# Surrogate-model predictions for materials that may not exist (not simulated directly)

crystal; symmetry; functional; net moment [μB/atom]
PdCu4Sb2; P4/mmm; ML-r2SCAN meta-GGA; 0.000
Na2TiS3; P-1; ML-r2SCAN meta-GGA; 0.000
Ag3NbSe4; Pmn21; ML-r2SCAN+rVV10; 0.000
Ti22Sb2O49; Pmm2; ML-r2SCAN+U; 0.000